Estimates for ideal, clean interfaces

With ML-r2SCAN+rVV10, we obtain for monoclinic CuAl(101̄)/TiSi2-type RuAl₂(001) (remark: this method failed a lab check: work of separation) a work of separation (WoS) of 2.86 J m-2.
Calculations on B2 HoMg(110)/trigonal SrZn₂As₂(0001) with ML-r2SCAN+rVV10 (remark: this method failed a lab check: work of separation) yield a work of separation (WoS) of 1.9 J m-2.
With ML-r2SCAN+rVV10, we obtain for cubic TbHg(110)/hexagonal GaN(112̄0) (remark: this method failed a lab check: work of separation) a work of separation (WoS) of 2.11 J m-2.
Calculations on fcc Cu(111)/monoclinic Ta₂Se₃(101̄) with ML-r2SCAN+rVV10 yield a work of separation (WoS) of 1.13 J m-2.
With ML-r2SCAN+rVV10, we obtain for the CuZn(110)–V-terminated SrVO₃(001) interface (remark: this method has passed no lab check, and failed one on pairs that react) an interfacial cleavage energy of 1.12 J m-2.
Calculations on orthorhombic ScSi(010)/TiSi₂(001) [Fddd] with ML-r2SCAN+rVV10 yield a work of separation (WoS) of 2.59 J m-2.
With ML-r2SCAN+rVV10, we obtain for monoclinic Nb₂Se₃(101̄)/cubic MgAl₂O₄(110) (remark: this method failed a lab check: work of separation) a work of separation (WoS) of 0.62 J m-2.
With ML-r2SCAN+rVV10, we obtain for Pm-3m RuAl(100) on P63mc CdS(10-10) (remark: this method failed a lab check: work of separation) a work of separation (WoS) of 2.28 J m-2.
Calculations on orthorhombic Cu₃Ge(001)/β-NaN₃(112̄0) with ML-r2SCAN+rVV10 (remark: this method failed a lab check: work of separation) yield a work of separation (WoS) of 0.45 J m-2.
With ML-r2SCAN+rVV10, we obtain for R-3c Ga2O3(01-12) on Fm-3m Rb2S(110) a work of separation (WoS) of 0.8 J m-2.
With ML-r2SCAN+rVV10, we obtain for cubic DyH₂(111)/trigonal CaMg₂N₂(0001) (remark: this method failed a lab check: work of separation) a work of separation (WoS) of 1.35 J m-2.
Calculations on orthorhombic V₂B₃(010)/cubic HfO₂(111) with ML-r2SCAN+rVV10 (remark: this method failed a lab check: work of separation) yield a work of separation (WoS) of 2.31 J m-2.
With ML-r2SCAN+rVV10, we obtain for D0a TaNi₃(100)/trigonal CaSb₂O₆(101̄1) (remark: this method failed a lab check: work of separation) a work of separation (WoS) of 2.64 J m-2.
Calculations on hexagonal MoN(112̄0)/cubic ScPt₃(111) with ML-r2SCAN+rVV10 yield a work of separation (WoS) of 3.84 J m-2.
Calculations on P63/mcm Zr5Al3C(10-10) on Cmc21 Bi2GeO5(110) with ML-r2SCAN+rVV10 (remark: this method failed a lab check: work of separation) yield a work of separation (WoS) of 2.63 J m-2.
Calculations on β-Mo₂N(001)/spinel ZnCr₂O₄(100) with ML-r2SCAN+rVV10 (remark: this method failed a lab check: work of separation) yield a work of separation (WoS) of 2.81 J m-2.
With ML-r2SCAN+rVV10, we obtain for Hf(0001) on Ta2C(0001) (anti-CdI2 structure) (remark: this method has passed no lab check, and failed one on pairs that react) an interfacial cleavage energy of 4.77 J m-2.
Calculations on CuZn(110) on Sc2Si2O7(110) (thortveitite structure) with ML-r2SCAN+rVV10 (remark: this method failed a lab check: a work of adhesion's change between two substrates) yield an interfacial cleavage energy of 0.73 J m-2.
With ML-r2SCAN+rVV10, we obtain for CsCl-type HoHg(110)/tetragonal Co₂B(211) a work of separation (WoS) of 3.11 J m-2.
Calculations on hexagonal TaSi₂(0001)/orthorhombic BaBr₂(001) with ML-r2SCAN+rVV10 (remark: this method failed a lab check: work of separation) yield a work of separation (WoS) of 1.03 J m-2.
Calculations on Pm-3m NiAl(110) on P63/mmc PtSb(10-11) with ML-r2SCAN+rVV10 yield a work of separation (WoS) of 2.37 J m-2.
With ML-r2SCAN+rVV10, we obtain for tetragonal TiSb₂(112)/C15 NdMg₂(111) a work of separation (WoS) of 2.17 J m-2.
With ML-r2SCAN+rVV10, we obtain for rutile RuO₂(100)/orthorhombic Fe₃C(010) a work of separation (WoS) of 4.62 J m-2.
Calculations on R-3m RbErO2(10-14) on Pm-3m BaZrO3(110) with ML-r2SCAN+rVV10 yield a work of separation (WoS) of 1.03 J m-2.